# Predictions of a model fitted to DFT

ML-DFT-r2SCAN run on Ag3P in Pmm2, no. 25 finished: universal anisotropy index = 1.49
ML-DFT-r2SCAN run on ScGa6Sb3Au6 in P4/mmm, no. 123 finished: universal anisotropy index = 1.18